Estimates for ideal, clean interfaces

According to surrogate r²SCAN+rVV10, Ni(001) in contact with AlN(10−10) (wurtzite structure) (remark: this method failed its lab check) has a separation work of 2.78 J m⁻².
At the surrogate r²SCAN+rVV10 level, CuZn(110) in contact with TeO2(101) (paratellurite structure) (remark: this method failed a lab check: a work of adhesion's change between two substrates) shows a separation work of 0.72 J m⁻².
At the surrogate r²SCAN+rVV10 level, CrB(010) on Ta2B(101) shows an ideal work of separation (W_sep) of 5.81 J m⁻².
According to surrogate r²SCAN+rVV10, P63/mcm Hf5Al3N(10-11) on Pm-3m RuAl(110) has an ideal work of separation (W_sep) of 3.79 J m⁻².
At the surrogate r²SCAN+rVV10 level, TiN(001) in contact with Si2N2O(010) (sinoite structure) (remark: this method failed its lab check) shows a separation work of 1.82 J m⁻².
According to surrogate r²SCAN+rVV10, TaS2(0001) on cubic CdS(110) (remark: this method failed a lab check: work of separation) has an ideal work of separation (W_sep) of 0.32 J m⁻².
According to surrogate r²SCAN+rVV10, hexagonal Co(10-10) on cubic BN(100) (remark: this method failed a lab check: work of separation) has an ideal work of separation (W_sep) of 3.09 J m⁻².
According to surrogate r²SCAN+rVV10, HfIr3(100) on K2Pt(111) (remark: this method failed a lab check: work of separation) has an ideal work of separation (W_sep) of 1.67 J m⁻².
According to surrogate r²SCAN+rVV10, Ti2O(01-11) on ScB2(10-11) has an ideal work of separation (W_sep) of 2.91 J m⁻².
At the surrogate r²SCAN+rVV10 level, SrHfO3(101) on ThOS(001) shows an ideal work of separation (W_sep) of 1 J m⁻².
According to surrogate r²SCAN+rVV10, Mg(0001) in contact with La-terminated La2SiO5(010) (X1 oxyorthosilicate structure) (remark: this method failed a lab check: a work of adhesion's change between two substrates) has a separation work of 0.85 J m⁻².
According to surrogate r²SCAN+rVV10, MgAl2O4(100) on BaTe3(001) has an ideal work of separation (W_sep) of 1.12 J m⁻².
At the surrogate r²SCAN+rVV10 level, Pd3Te2(010) on SiGe(110) (remark: this method failed a lab check: work of separation) shows an ideal work of separation (W_sep) of 1.76 J m⁻².
According to surrogate r²SCAN+rVV10, Hf(0001) on ReB2(10−10) (rhenium diboride structure) (remark: this method has passed no lab check, and failed one on pairs that react) has a separation work of 5.47 J m⁻².
According to surrogate r²SCAN+rVV10, ZnGeP2(101) on LiBr(110) has an ideal work of separation (W_sep) of 0.43 J m⁻².
According to surrogate r²SCAN+rVV10, CoAl(100) on KCl(110) (remark: this method failed a lab check: work of separation) has an ideal work of separation (W_sep) of 0.77 J m⁻².